Estimated by a model fitted to DFT

monoclinic HfO2 (P21/c), nearest-neighbor pair of niobium replacing a hafnium atom and potassium substituting for hafnium | ML-estimated HSE06 (remark: shallow levels aren't counted) | thermodynamic charge transition level (-3/-4) from the valence band: 5.31 eV
wurtzite GaN, La on the Ga sublattice and a single O interstitial on neighbouring sites | ML-estimated HSE06 (remark: shallow levels aren't counted) | thermodynamic charge transition level (+1/0) from the valence band: 0.5 eV
α-SnO, substitutional Re on the Sn sublattice next to a Be_i interstitial | surrogate HSE06 (remark: shallow levels aren't counted) | transition level above valence band (+2/+1): 0.51 eV
wurtzite AlN (P63mc), Be_Al-Mo_Al complex | ML-HSE06 (remark: shallow levels aren't counted) | +1/0 ionization level above the VBM: 2.44 eV
4H-SiC, complex of a B_C substitution and antimony on the carbon site | ML-HSE06 (remark: shallow levels aren't counted) | +1/0 ionization level above the VBM: 0.76 eV
hexagonal La2O3 (P-3m1), C-on-O substitution immediately neighbouring one O atom in an interstitial position | ML-predicted HSE06 (remark: shallow levels aren't counted) | transition level above valence band (0/-2): 3.59 eV
β-Si3N4, Y_Si-Be_i complex | ML-estimated HSE06 (remark: shallow levels aren't counted) | thermodynamic +1/-1 level above the valence band: 4.14 eV
molybdenite (MoS2) (P63/mmc), nearest-neighbor pair of La replacing a Mo atom and Cl replacing a S atom | ML-estimated HSE06 (remark: shallow levels aren't counted) | 0/-1 level relative to the VBM: 1.37 eV
monoclinic ZrO2 (P21/c), complex of one Na atom in an interstitial position and N at a site normally held by O at nearest-neighbour separation | ML-HSE06 (remark: shallow levels aren't counted) | (+6/+5) level measured from the valence band maximum: 0.86 eV
hafnon, HfSiO4, Hf_Si-W_Hf pair | ML-estimated HSE06 (remark: shallow levels aren't counted) | (-2/-3) level measured from the valence band maximum: 6.32 eV
germanium, S atom occupying a Ge site paired with a Li interstitial | surrogate HSE06 (remark: shallow levels aren't counted) | transition level above valence band (+1/-1): 0.73 eV
bixbyite Y2O3, Ge on Y's site next to Ta on Y's site | ML-predicted HSE06 (remark: shallow levels aren't counted) | thermodynamic +3/+1 level above the valence band: 3.23 eV
θ-Al2O3, Cu in place of one Al atom paired with a H interstitial | ML-estimated HSE06 (remark: shallow levels aren't counted) | transition level above valence band (0/-1): 2.81 eV
β-Ga2O3, carbon at a gallium site next to an extra, interstitial carbon atom | ML-HSE06 (remark: shallow levels aren't counted) | +3/+2 thermodynamic level (from VBM): 2.16 eV
cubic diamond (C), complex of S substituting for C and a Co_i interstitial | estimated HSE06 (remark: shallow levels aren't counted) | ε(0/-1) referenced to the valence band edge: 4.39 eV
rock-salt MgO, Li_Mg-N_O pair | ML-HSE06 (remark: shallow levels aren't counted) | transition level above valence band (+2/0): 1.08 eV
diamond cubic Si, complex of bismuth replacing a silicon atom and interstitial sodium | estimated HSE06 (remark: shallow levels aren't counted) | transition level above valence band (+1/0): 0.95 eV
SiGe, ordered as zinc blende (the real alloy is random), first-neighbour pair formed by substitutional Sc on the Ge site and substitutional Mg on the Ge site | ML-HSE06 (remark: shallow levels aren't counted) | transition level above valence band (-1/-3): 0.72 eV
rhombohedral LaAlO3, Li_Al substitution next to yttrium on the aluminum site | surrogate HSE06 (remark: shallow levels aren't counted) | thermodynamic +1/0 level above the valence band: 0.61 eV
Hf0.5Zr0.5O2 in hafnia's polar orthorhombic form, with Hf and Zr in alternate (001) planes, Be on Hf's site next to Ti on Hf's site | ML-HSE06 (remark: shallow levels aren't counted) | -2/-3 charge-state transition energy above the VBM: 4.11 eV
α-quartz SiO2, O at an interstitial site in the first coordination shell of an extra Li atom between lattice sites | estimated HSE06 (remark: shallow levels aren't counted) | transition level above valence band (+1/0): 2.7 eV
rutile (TiO2), Na on Ti's site next to Nb on Ti's site | estimated HSE06 (remark: shallow levels aren't counted) | transition level above valence band (+1/0): 0.29 eV
zinc-blende ZnS (F-43m), extra Ni atom between lattice sites paired with the Sn_Zn substitutional defect at nearest-neighbour distance | ML-HSE06 (remark: shallow levels aren't counted) | transition level for +2/0 relative to the VBM: 1.81 eV
wurtzite ZnO, Sb on Zn's site next to a vacancy of Zn | estimated HSE06 (remark: shallow levels aren't counted) | ε(+2/+1) above the valence band maximum: 0.11 eV